Surrogate-model predictions

- SiC [F-43m], interstitial cobalt diffusion, 3C, charge +2: estimated HSE06 diffusion barrier 2.46 eV